| Crystal | Symmetry | Functional | Remark | Highest Γ-point phonon frequency [cm-1] |
|---|---|---|---|---|
| GeSiAg | Pnna, no. 52 | ML-r²SCAN+rVV10 | without LO-TO splitting | 432 |
| Gd2CuFeO6 | R3, no. 146 | ML-r²SCAN+U | without LO-TO splitting | 603 |
| LaScS3 | R-3c, no. 167 | ML-r²SCAN | without LO-TO splitting | 374 |
| ScGa2 | P4, no. 75 | ML-r²SCAN | without LO-TO splitting | 253 |
| PtGa2 | Fm-3m, no. 225 | ML-r²SCAN | without LO-TO splitting | 170 |
| CsRbV2Cu2O8 | P-1, no. 2 | ML-r²SCAN+U | without LO-TO splitting | 937 |
| Cs7Rb7Tl8Bi10 | Pmm2, no. 25 | ML-r²SCAN | without LO-TO splitting | 146 |
| Bi2CdO4 | P-1, no. 2 | ML-HSE | without LO-TO splitting | 623 |
| MgZn2S3 | Fdd2, no. 43 | ML-r²SCANh | without LO-TO splitting | 373 |
| BaCuCdTe2Se | R-3, no. 148 | ML-r²SCAN+rVV10 | without LO-TO splitting | 208 |
| Bi2S3 | R-3, no. 148 | ML-r²SCAN+rVV10 | without LO-TO splitting | 284 |
| CaGa3SbHfN6 | P1, no. 1 | ML-GGA-PBEsol | without LO-TO splitting | 766 |
| CaCuF4 | I41md | ML-r²SCAN+U | without LO-TO splitting | 521 |
| OsGaAl | Fdd2, no. 43 | ML-HSEsol | without LO-TO splitting | 424 |
| Al7Se10 | R32, no. 155 | ML-r²SCAN+rVV10 | without LO-TO splitting | 462 |
| Rb3PdF7 | P4/mbm | ML-r²SCAN+U | without LO-TO splitting | 614 |
| Rh3Te4Cl | R3m, no. 160 | ML-HSEsol | without LO-TO splitting | 255 |
| Ga2V3S6 | P-3m1, no. 164 | ML-r²SCAN | without LO-TO splitting | 404 |
| PbSe2 | I4/mcm, no. 140 | ML-r²SCAN | without LO-TO splitting | 252 |
| Ba4Zr3Ta4Cd4O24 | R-3m, no. 166 | ML-r²SCAN | without LO-TO splitting | 862 |
| La2CoCu3Ge4 | P-4m2, no. 115 | ML-r²SCAN | without LO-TO splitting | 242 |
| CaY2MgBeO6 | P21, no. 4 | ML-r²SCAN | without LO-TO splitting | 764 |
| Li3Mg3C3N7 | R3, no. 146 | ML-r²SCANh | without LO-TO splitting | 2159 |
| Cs12NpUO12 | R-3, no. 148 | ML-r²SCAN | without LO-TO splitting | 617 |